| compound | functional | smallest cross-interface atomic separation [angstrom] |
|---|---|---|
| c-BN (100)/cubic BaSnO3 (110) stack, fit 3 | ML-r2SCAN+rVV10 | 1.36 |
| cubic TiW (100) [bcc (100)]/LuRhO3 (001) [Pnma] stack | ML-r2SCAN+rVV10 | 1.91 |